Surrogate-model predictions

{"compound": "K2SnCl6(100) (Fm-3m) with a BaGeF6(10-10) (R-3m) overlayer", "method": "estimated r2SCAN+rVV10", "work of separation (WoS) [J m-2]": 0.5}
{"compound": "Cu(111) (Fm-3m) with a Ti9Se2(010) (Pbam) overlayer", "method": "estimated r2SCAN+rVV10", "work of separation (WoS) [J m-2]": 2.3}
{"compound": "FePt(001) (P4/mmm) with an Au(111) (Fm-3m) overlayer", "method": "estimated r2SCAN+rVV10", "work of separation (WoS) [J m-2]": 3.7}
{"compound": "MoP(0001) (P-6m2) with a Ta3AlC2(0001) (P63/mmc) overlayer", "method": "estimated r2SCAN+rVV10", "work of separation (WoS) [J m-2]": 6.3}
{"compound": "TaN(10-11) (P-62m) with an Ag3Sn(001) (Pmmn) overlayer", "method": "estimated r2SCAN+rVV10", "work of separation (WoS) [J m-2]": 1.8}
{"compound": "SrCu2O2(101) (I41/amd) with a WS2(0001) (P63/mmc) overlayer", "method": "estimated r2SCAN+rVV10", "work of separation (WoS) [J m-2]": 0.5}
{"compound": "P63/mmc AlTi4N3(0001) on R-3m RbSmSe2(10-14)", "method": "estimated r2SCAN+rVV10", "remark": "this method failed a lab check: work of separation", "work of separation (WoS) [J m-2]": 1.8}
{"compound": "Fm-3m NaBr(110) on R-3m CuRhO2(01-12)", "method": "estimated r2SCAN+rVV10", "work of separation (WoS) [J m-2]": 1.1}